Within ML-r2SCAN+rVV10 with HSE06 band edges, tetragonal ZnF2(100) deposited on cubic InSb(110), fit 2 is found to have an Ev(ZnF2) - Ev(InSb) of -4.84 eV. SnSe(111) (Cmcm) deposited on orthorhombic Bi2TeO6(110) was studied in ML-r2SCAN+rVV10 with HSE06 band edges, where its Ev(SnSe) - Ev(Bi2TeO6) equals 2.78 eV. a-SiO2-CaO-Y2O3-B2O3 (20.7 mol% CaO, 7.5 mol% Y2O3 and 7.5 mol% B2O3, balance SiO2) was studied in ML-r2SCAN+rVV10 (remark: a learned potential made the glass), where its density equals 2.86 g cm⁻³. Within ML-r2SCAN+rVV10, BSO2Cl (P-1) is found to have a me* of 4.1 m_e. amorphous Y60Zr31P9 alloy was studied in ML-r²SCAN (remark: a learned potential made the glass), where its density equals 5.02 g cm⁻³. Sn and Si on each other's sites in SnSiO3 (P21/c) (charge: 0) was studied in ML-r2SCAN+U, where its site-exchange energy for two neighboring atoms equals 3.15 eV. Se-site N in CsSnSe3 (P-1) was studied in ML-r2SCAN+rVV10 with HSE06 band edges (remark: further charges may be stable), where its trap level Et − Ev (0/1-) equals 1.49 eV. Within ML-r²SCAN, Sc2TiO5 (P6_3/mmc) is found to have a bulk modulus of 181 GPa. Within ML-r²SCAN, the (010) surface of BeAl2Se2O2 (Pbcn) is found to have a ΔE_O* (r2SCAN) of 1.53 eV. Within ML-r2SCAN+rVV10 with HSE06 band edges, Fd-3m Mg2GeO4(111) on R3m MoS2(0001) is found to have an Ev(Mg2GeO4) - Ev(MoS2) of -2.32 eV. orthorhombic Si2N2O(100) on an orthorhombic CdP2(100) substrate, fit 2 was studied in ML-r2SCAN+rVV10 (remark: this method failed a lab check), where its separation work equals 1.63 J m-2. BaInNb2N5 (Pnma) (temperature: 300) was studied in ML-r²SCAN, where its isotropic average of the lattice thermal conductivity tensor at 300 K without isotopic disorder (phonon Boltzmann equation, r2SCAN meta-GGA) equals 2.75 W/m-K.